Estimates for ideal, clean interfaces

ML-estimated r2SCAN+rVV10 run on BaMgF₄(010) (Cmc2₁)/NaCl(110) (Fm3̄m) interface finished: ideal work of separation = 0.6 J m-2
ML-estimated r2SCAN+rVV10 run on HfO₂(101̄) (P2₁/c)/TmOI(001) (P4/nmm) interface finished: ideal work of separation = 0.27 J m-2
ML-estimated r2SCAN+rVV10 run on TmAu(100) (Pm3̄m)/CdTe(110) (F4̄3m) interface (remark: this method failed a lab check: work of separation) finished: ideal work of separation = 1.64 J m-2
ML-estimated r2SCAN+rVV10 run on FeSe₂(101) (Pnnm)/CdSnAs₂(100) (I4̄2d) interface finished: ideal work of separation = 0.81 J m-2
ML-estimated r2SCAN+rVV10 run on Pt(100) (Fm3̄m)/PrPt₂(111) (Fd3̄m) interface finished: ideal work of separation = 4.51 J m-2
ML-estimated r2SCAN+rVV10 run on Pt₂Si(112) (I4/mmm)/Bi₂O₂Se(112) (I4/mmm) interface (remark: this method failed a lab check: work of separation) finished: ideal work of separation = 1.09 J m-2
ML-estimated r2SCAN+rVV10 run on Pm-3m K3AuO(100) on P-31m BaSb2O6(10-12) finished: ideal work of separation = 1 J m-2
ML-estimated r2SCAN+rVV10 run on CuAlS₂(110) (I4̄2d)/Sc₄C₃(110) (I4̄3d) interface finished: ideal work of separation = 2.44 J m-2
ML-estimated r2SCAN+rVV10 run on V₃Sn(100) (Pm3̄n)/TiN(100) (Fm3̄m) interface finished: ideal work of separation = 2.79 J m-2
ML-estimated r2SCAN+rVV10 run on Os(0001) (P6₃/mmc)/CdSe(101̄0) (P6₃mc) interface (remark: this method failed a lab check: work of separation) finished: ideal work of separation = 1.69 J m-2
ML-estimated r2SCAN+rVV10 run on Mo₃Ge(100) (Pm3̄n)/AcH₂(111) (Fm3̄m) interface finished: ideal work of separation = 2.19 J m-2
ML-estimated r2SCAN+rVV10 run on LaH₂(110) (Fm3̄m)/SrTl(110) (Pm3̄m) interface finished: ideal work of separation = 1.24 J m-2